Approximate values: calculated results with some random noise added.

If you need the transition level above valence band (-1/-2) for the v_Al–v_O pair in theta-alumina, approximate HSE06 gives 5.2 eV.
The table lists the approximate r²SCAN+rVV10 with HSE06 band edges valence offset (film less substrate) for P42/mnm TiO2(100) on P-3m1 CaMg2N2(0001) as about -3.10 eV.
The approximate HSE06 data give the binding energy (positive if they attract) (between neutral defects) for the Si_Ga–Sn_In pair in CuAu-type In₀.₅Ga₀.₅As (alloy with ordered site occupancy) as about -0.26 eV.
Approximate HSE06 segregation energy (from the interior of Si0.75Ge0.25) for substitutional Mg on Ge or Si sites at the Si/Si₀.₇₅Ge₀.₂₅(001) heterointerface (impurity sheet density 1.66×10¹⁴ cm⁻²) (remark: the alloy is an ordered stand-in): -0.07 eV.
For a system consisting of Ta migration by the vacancy mechanism in Al (Fm-3m, fcc, on Al's site, paired with a vacancy of Al), the approximate r2SCAN solute-vacancy binding energy (positive if they attract) is about 0.20 eV.
